Estimates, from a fitted model

# ML-estimated Debye temperature [kelvins]
Pd0.88Rh0.12 | 290
Cu2GaZr | 320
Rh0.201V0.469S2 | 260
Ba2SrNAs | 200
PbPt5Ge | 220
BiNaLa | 180
Ce2Al5Re3 | 260
Zr2Se3 | 280